According to ML-r²SCAN, a neutral missing O atom (VO) in AgFeO2 (R-3m) (O-rich growth conditions) has a ΔE_f of 3.5 eV.
At the ML-r2SCAN+rVV10 level, a neutral missing O atom (VO) in Ag2HfGeO5 (Pna2_1) (O-rich growth conditions) shows a ΔE_f of 3.2 eV.
According to ML-r²SCAN, a neutral N vacancy in Hf2Zr6Sc3TiN6 (P4/mmm) (N-rich) has a ΔE_f of 4.2 eV.
At the ML-r2SCAN+rVV10 level, a neutral missing S atom (VS) in Al16C8TeS7 (I-4) (S-rich growth conditions) shows a ΔE_f of 4.4 eV.
According to ML-r²SCAN, a neutral missing B atom (VB) in ZrCo2RuB (P4/mmm) (B-rich growth conditions) has a ΔE_f of 1.4 eV.
At the ML-r2SCAN+rVV10 level, a neutral S vacancy in CsKAgNbS4 (Fdd2) (S-rich) shows a ΔE_f of 3.2 eV.
At the ML-r²SCAN level, a neutral missing Sc atom (VSc) in Na3Tm3Mg21Sc (I4/mmm) (Sc-rich growth conditions) shows a ΔE_f of 1.5 eV.
According to ML-r²SCAN, a neutral missing N atom (VN) in Li3Ca2N2 (R-3m) (N-rich growth conditions) has a ΔE_f of 3.0 eV.
According to ML-r2SCAN+rVV10, a neutral missing Cr atom (VCr) in BiCrSe (P4/nmm) (Cr-rich growth conditions) has a ΔE_f of 0.5 eV.
According to ML-r²SCAN, a neutral O vacancy in Li15Hf2Np3Ge2O26 (P1) (O-rich) has a ΔE_f of 1.1 eV.
At the ML-r²SCAN level, a neutral O vacancy in CaCuP2O7 (P21/c) (O-rich) shows a ΔE_f of 4.0 eV.
According to ML-r²SCAN, a neutral missing In atom (VIn) in GaIn (Pnma) (In-rich growth conditions) has a ΔE_f of 0.4 eV.
At the ML-HSE06 level, a neutral missing O atom (VO) in Y4TiO8 (C2/m) (O-rich growth conditions) shows a ΔE_f of 5.8 eV.
According to ML-r²SCAN, a neutral Te vacancy in Ga4NiTe8Pd3 (R-3m) (Te-rich) has a ΔE_f of 1.8 eV.
At the ML-r²SCAN level, a neutral Ag vacancy in Ag3PS4 (Pmn21) (Ag-rich) shows a ΔE_f of 0.6 eV.
At the ML-r²SCAN level, a neutral C vacancy in Zr8C7 (Pbam) (C-rich) shows a ΔE_f of 1.5 eV.